A fitted model's guesses (not calculations).

According to ML-r2SCAN+rVV10, Ibam Ba2ZnAs2(010) on Fd-3m Si(100), fit 3 (remark: this method failed a lab check) has a work of separation of 1.2 J/m².

At the ML-r2SCAN+rVV10 with HSE06 band edges level, a film of Co(0001) on α-silicon nitride-structured Si$_3$N$_4$(10−10) shows an electron barrier of 4.0 eV.

At the ML-r2SCAN with HSE06 band edges level, substitutional Ga on the In site (Ga$_\text{In}$) in Zn$_2$InPS$_2$ (Pca2$_1$) (remark: further charges may be stable) shows a transition level above valence band (0/-1) of 2.6 eV.

At the ML-r²SCAN level, Pd$_2$PtBi$_4$ (R-3m) shows an estimated band gap of 0.0 eV.